Estimates, from a fitted model

Columns: ML-estimated band gap [electron-volts]; ML-estimated bulk modulus B [GPa]; ML-estimated formation enthalpy [eV/atom]
PdS1.96O0.04 [Pa-3], 0.78 44.0 -0.26
MgSnP2, 1.9 63 -0.42
Sc2Te5O13, 3.7 47.3 -1.8
Mo9Zr3Sc2O36, 3.3 56 -2.5
Cs2SnBr3.29Cl2.71, 3.5 10.5 -1.6
MoNbNaO6, 3.3 73 -2.4
Sb0.25V0.75Br3O, 1.4 11.3 -1.1
Ni0.86Fe0.14O, 3.7 191 -1.3